Rough figures, taken from calculations and perturbed at random

Formula	Space group	Case	Theory	Result
ferroelectric orthorhombic HfO2	-	1NN complex of the O monovacancy with substitutional La on the Hf site	approximate HSE06	binding energy (positive if they attract) (La_Hf(-1) + v_O(+1) → La_Hf–v_O(0)) 1.14 eV
diamond cubic Si	Fd-3m	Zn on the Si site	approximate HSE06	position of the 0/-1 level above the VBM 0.22 eV